Machine-learning estimates, not calculations

compound; space group; case; functional; remark; result
bulk 2H-WSe2; -; P substituting for Se and P at a site normally held by Se side by side; ML-predicted HSE06; shallow levels aren't counted; transition level above valence band (-1/-2) 0.53 eV
alpha-SnO; -; nearest-neighbor pair of substitutional sulfur on the oxygen sublattice and a P_O substitution; estimated HSE06; shallow levels aren't counted; transition level above valence band (0/-1) 0.3 eV
h-BN; -; nearest-neighbor pair of S at a N site and Cl substituting for N; ML-predicted HSE06; shallow levels aren't counted; transition level above valence band (0/-1) 4.54 eV
cubic GaP; -; substitutional C on the Ga site next to the Nb-on-Ga substitution; surrogate HSE06; shallow levels aren't counted; transition level above valence band (+1/0) 1.44 eV
HfSiO4; I4_1/amd, no. 141; As-for-Hf substitution next to an interstitial vanadium atom; ML-HSE06; shallow levels aren't counted; transition level above valence band (-1/-2) 5.36 eV
wurtzite GaN; P63mc; In on Ga's site next to Ti on Ga's site; ML-estimated HSE06; shallow levels aren't counted; +1/0 level relative to the VBM 2.88 eV
alpha-quartz SiO2; P3221; N at an interstitial site next to Mg substituting for Si; ML-estimated HSE06; shallow levels aren't counted; ε(-1/-2) above the valence band maximum 5.62 eV
monoclinic ZrO2; -; Al_Zr-Si_Zr pair; ML-predicted HSE06; shallow levels aren't counted; transition level for +2/+1 relative to the VBM 0.43 eV
beta-Si3N4; -; pair made of C substituting for Si and vanadium at an interstitial site; surrogate DFT-HSE06; shallow levels aren't counted; (2+/+) defect level above the top of the valence band 1.79 eV
hexagonal La2O3; P-3m1; complex of S replacing an O atom and Si replacing a La atom; ML-predicted HSE06; shallow levels aren't counted; ε(+3/+1) − E_V 1.97 eV
4H-SiC; P63mc; interstitial F atom and Sc substituting for C side by side; estimated HSE06; shallow levels aren't counted; transition level above valence band (+3/+2) 0.11 eV
monoclinic Ga2O3; -; C replacing a Ga atom next to a Mn atom occupying a Ga site; ML-predicted HSE06; shallow levels aren't counted; transition level above valence band (+2/+1) 1.49 eV
zincite (ZnO); -; nearest-neighbor pair of a lithium interstitial and tin substituting for zinc; ML-estimated HSE06; shallow levels aren't counted; position of the +3/+1 level above the VBM 1.92 eV
rock-salt MgO; -; interstitial H next to interstitial H; ML-predicted HSE06; shallow levels aren't counted; ε(+2/0) referenced to the valence band edge 3.77 eV
crystalline InGaZnO4, with Ga and Zn ordered in rows; -; Y on the Ga sublattice in the first coordination shell of one B atom in place of a host In atom; ML-estimated HSE06; shallow levels aren't counted; transition level above valence band (+2/+1) 0.06 eV
silicon; -; 1NN complex of the H_i defect with Ru at a site normally held by Si; estimated HSE06; shallow levels aren't counted; energy of the 0/-1 transition above the valence band top 1.12 eV
o-HfO2; Pca21; Mg on Hf's site next to interstitial Ni; estimated HSE06; shallow levels aren't counted; transition level for +3/+2 relative to the VBM 0.51 eV
CaF2; Fm-3m; P in place of one Ca atom paired with a missing F atom; ML-predicted HSE06; shallow levels aren't counted; transition level above valence band (-1/-2) 7.31 eV
rutile SnO2; P42/mnm; nearest-neighbour pair of Si occupying one Sn site and Cd occupying one Sn site; estimated HSE06; shallow levels aren't counted; energy of the -1/-2 transition above the valence band top 1.58 eV
zinc-blende GaAs; F-43m; complex of Ni occupying one Ga site and the Be_i defect at nearest-neighbour separation; ML-estimated HSE06; shallow levels aren't counted; +1/-1 level relative to the VBM 1.3 eV
zinc-blende InP; F-43m; Cl on P's site next to interstitial vanadium (V, which isn't a vacancy); ML-predicted HSE06; shallow levels aren't counted; ε(+1/+2) − E_v 0.72 eV
Hf0.5Zr0.5O2 in hafnia's polar orthorhombic form, with Hf and Zr in alternate (001) planes; -; C on the Zr sublattice with the Cr_i defect as its nearest neighbour; surrogate HSE06; shallow levels aren't counted; energy of the +1/0 transition above the valence band top 3.5 eV
SiGe, ordered as zinc blende (the real alloy is random); -; complex of a Se_Ge substitution and W at a Si site; ML-predicted HSE06; shallow levels aren't counted; E(+1/0) − E_VBM 0.77 eV
diamond; -; S on the C sublattice and interstitial Be side by side; estimated HSE06; shallow levels aren't counted; location of ε(+3/+2) above the valence band edge 0.16 eV